Machine-learning estimates, not calculations

* monoclinic hafnium dioxide, migration of the palladium interstitial, +2 charge state: ML-estimated DFT-HSE06 migration barrier 3.75 eV